Neural-network predictions for known or invented materials:

At the ML-r²SCAN level, Rh5Te6 in C2/m shows a heat of formation of -0.4 eV per atom. According to ML-r2SCANh, Ag24Sb7PSe32 in Cm has a heat of formation of -0.2 eV per atom. At the ML-r²SCAN level, ordered Cs0.5Rb0.5BF4 in R-3m shows a heat of formation of -3.3 eV per atom. According to ML-r²SCAN, La2Cu2In in Aem2 has a heat of formation of -0.3 eV per atom. According to ML-r²SCAN, TaRhTe2 in P2/c has a heat of formation of -0.4 eV per atom. At the ML-r2SCANh level, ordered Hf0.875Zr0.125Ir2N4 in C2 shows a heat of formation of -0.4 eV per atom. According to ML-r2SCAN+rVV10, In2Ga2O3(PO4)2 in P321 has a heat of formation of -2.2 eV per atom. At the ML-r²SCAN level, FrNp2O6 in P-1 shows a heat of formation of -3.0 eV per atom. According to ML-r²SCAN, Tl2CeO5 in Ima2 has a heat of formation of -1.8 eV per atom. At the ML-r2SCAN+rVV10 level, Ag2MgSiTe2Se2 in Fmm2 shows a heat of formation of -0.4 eV per atom. At the ML-r²SCAN level, CsPbO2 in P-1 shows a heat of formation of -1.3 eV per atom. According to ML-r2SCAN+U+rVV10, FeSr2Cl6 in C2/m has a heat of formation of -2.3 eV per atom. According to ML-r2SCAN+rVV10, IrPSeS3 in Ima2 has a heat of formation of -0.3 eV per atom. At the ML-HSE level, Mn2CdGeTeSe3 in Cm shows a heat of formation of -0.6 eV per atom. At the ML-r²SCAN level, PdZr4C4 in C2/m shows a heat of formation of -0.8 eV per atom. According to ML-r²SCAN, Ta2Co2As in C2/c has a heat of formation of -0.3 eV per atom. At the ML-r²SCAN level, HfV3O7 in C2 shows a heat of formation of -2.9 eV per atom. At the ML-r²SCAN level, Mn4Ir2PtGa in Imm2 shows a heat of formation of -0.5 eV per atom. According to ML-r²SCAN, TlBa6Lu2Ta3O18 in C2/m has a heat of formation of -3.2 eV per atom. At the ML-r²SCAN level, Hf2V3Sn12Ge9 in P6/mmm shows a heat of formation of 0.0 eV per atom. According to ML-r²SCAN, Zr3In2Ga in P21 has a heat of formation of -0.5 eV per atom. According to ML-r²SCAN, CaCrC2 in Amm2 has a heat of formation of -0.1 eV per atom. According to ML-r2SCAN+U, Fr2NpI6 in Fm-3m has a heat of formation of -1.5 eV per atom. According to ML-r²SCAN, Be2GeON2 in F-43m has a heat of formation of -1.4 eV per atom. At the ML-r²SCAN level, Nb4Cu3Ge in Pmm2 shows a heat of formation of -0.1 eV per atom. At the ML-r²SCAN level, SmZnGa2CuRh7 in P4mm shows a heat of formation of -0.5 eV per atom. At the ML-r2SCAN+rVV10 level, Ti2O3(TeO3) in P21/c shows a heat of formation of -2.6 eV per atom. According to ML-r²SCAN, SrLa4Ge2Bi4 in Immm has a heat of formation of -1.0 eV per atom. According to ML-r²SCAN, barium copper tin sulfide (BaCu2SnS4) in I222 has a heat of formation of -0.9 eV per atom. At the ML-r²SCAN level, Cu4Sn2Ir5Pt10Rh2 in Cm shows a heat of formation of -0.1 eV per atom. At the ML-r²SCAN level, Y2Si in P-62m shows a heat of formation of -0.6 eV per atom. At the ML-r²SCAN level, Fe2NiSi6 in Immm shows a heat of formation of -0.3 eV per atom.